# ML estimates for known or invented materials (not simulated directly)

La0.59Ti0.27Al0.09Hf0.05O1.66 glass; ML-r2SCAN+rVV10 (remark: a learned potential made the glass); Young's modulus 93 GPa
La5Ge4 in #64, (3 1 1) surface; ML-r²SCAN; surface energy 0.91 J/m²
AgAsO4 in #12, silver on the arsenic site; ML-HSE (remark: further charges may be stable); transition level above valence band (0/-1) 1.12 eV
Li3RhF6 in #95; ML-HSE; electronic permittivity 2.27
Ti2Au2BN in P-3m1; ML-r²SCAN; plasma frequency 3.95 eV
Au, dilute-limit Si incorporation; ML-r²SCAN; heat of solution from its element 0.98 eV
SrTa2P2Se11 in #9; ML-r²SCAN; formation energy -0.74 eV per atom
RbAg2NbS4 in #23, (0 3 1) surface; ML-r²SCAN; ionization energy 5.23 eV
Cl in Mo at 650 K; ML-r²SCAN; free energy of segregation to grain boundaries -2.24 eV
Pb3Mn3(TeO6)(VO4)2 in #150; ML-r2SCAN+U and HSE06; electronic permittivity 4.18
orthorhombic NaAlF4(010)/InSe(0001) (P-6m2) junction; ML-r2SCAN+rVV10 (remark: this method failed a lab check); work of separation 0.23 J/m²
orthorhombic PtGe2(110) on monoclinic YTaO4(001); ML-r2SCAN+rVV10 with HSE06 band edges (remark: this method failed a lab check); electron barrier 1.08 eV
Ni(Mo) alloy at 900 K; ML-r²SCAN; free energy of segregation to grain boundaries -0.28 eV
K3LiMn2Cl9 in #164; ML-HSE; predicted band gap 0.00 eV
TeTaOxNy glass (Te:Ta = 57:43, O:N = 69:31); an ML model of a learned potential; density 5.73 g/cm³
Zr2S3 in #148; ML-r²SCAN (remark: without LO-TO splitting); highest zone-center phonon 363 cm⁻¹
ZrAu5 in #12, (2 0 -3) surface; ML-r2SCAN+rVV10; surface energy 1.38 J/m²
SrLuHO2 in #154; ML-r²SCAN; electronic permittivity by r2SCAN 3.85
Cs3AgMoSO8 in Cc; ML-r²SCAN; hole mass 17.5 m_e
Ca4Y2Cu3Al9 in #164, (01-11) surface; ML-r²SCAN; surface energy 1.09 J/m²
ordered SnSe1.5S0.5 in #5; ML-r2SCAN+rVV10; predicted band gap 1.44 eV
CaB2Te4 in #13, (0 0 1) surface; ML-r²SCAN; surface energy 0.09 J/m²
amorphous Hf57Ni28Zr15 oxide; ML-r²SCAN (remark: a learned potential made the glass); static dielectric constant 19.3
Dy3NTe3 in #14; ML-r2SCANh; static dielectric constant 18.5